These calculated values have been blurred a little, so none is exact

| formula | case | method | remark | result |
|---|---|---|---|---|
| β-Ga$_{2}$O$_{3}$ | complex formed by a vacancy on the gallium sublattice and sulfur incorporated on the oxygen sublattice (VGa–SO) | approximate HSE06 | S_O–v_Ga(+3) can rearrange into a lower defect; S_O–v_Ga can rearrange into a lower defect; v_Ga(+1) can rearrange into a lower defect; the host may rearrange around v_Ga(+1); v_Ga can rearrange into a lower defect | binding energy (S$_{\mathrm{O}}^{2+}$ + V$_{\mathrm{Ga}}^{+}$ → (S$_{\mathrm{O}}$-V$_{\mathrm{Ga}}$)$^{3+}$, > 0 is attractive) 6.64 eV |
| m-HfO$_{2}$ | complex formed by lutetium incorporated on the hafnium sublattice and fluorine incorporated on the oxygen sublattice (LuHf–FO) | approximate HSE06 | - | binding energy (n-type limit, E$_{F}$ = E$_{c}$, > 0 is attractive) 0.39 eV |
| hexagonal GaN | complex formed by a nitrogen interstitial and carbon incorporated on the gallium sublattice (N$_{\mathrm{i}}$–C$_{\mathrm{Ga}}$) | approximate HSE06 | - | binding energy (neutral pair from neutral constituents, > 0 is attractive) 4.82 eV |
| rutile GeO$_{2}$ | complex formed by interstitial hydrogen and interstitial hydrogen (H$_{\mathrm{i}}$–H$_{\mathrm{i}}$) | approximate HSE06 | - | binding energy (E$_{F}$ = E$_{v}$ + E$_{g}$/2, > 0 is attractive) -0.57 eV |
| monoclinic ZrO$_{2}$ | complex formed by nitrogen incorporated on the oxygen sublattice and carbon incorporated on the oxygen sublattice (NO–CO) | approximate HSE06 | a level of C_O–N_O may be missing | binding energy (E$_{F}$ = E$_{v}$ + E$_{g}$/2, > 0 is attractive) 2.94 eV |
| tetragonal SrTiO$_{3}$ | complex formed by a vacancy on the strontium sublattice and magnesium incorporated on the titanium sublattice (VSr–MgTi) | approximate HSE06 | sensitive to the host's soft mode; the perfect host can distort, which the reference lacks; the host may rearrange around Mg_Ti–v_Sr(0); the host may rearrange around Mg_Ti(0); the host may rearrange around v_Sr(0) | binding energy (neutral pair from neutral constituents, > 0 is attractive) 0.8 eV |
| β-Si$_{3}$N$_{4}$ | complex formed by carbon incorporated on the nitrogen sublattice and boron incorporated on the silicon sublattice (CN–BSi) | approximate HSE06 | - | binding energy (B$_{\mathrm{Si}}^{0}$ + C$_{\mathrm{N}}^{+}$ + h⁺ → (B$_{\mathrm{Si}}$-C$_{\mathrm{N}}$)$^{2+}$, > 0 is attractive) 1.48 eV |
| rutile TiO$_{2}$ | complex formed by interstitial hydrogen and interstitial hydrogen (H$_{\mathrm{i}}$–H$_{\mathrm{i}}$) | approximate HSE06 | sensitive to the host's soft mode | binding energy (H$_{\mathrm{i}}^{+}$ + H$_{\mathrm{i}}^{+}$ → (H$_{\mathrm{i}}$-H$_{\mathrm{i}}$)$^{2+}$, > 0 is attractive) 0.06 eV |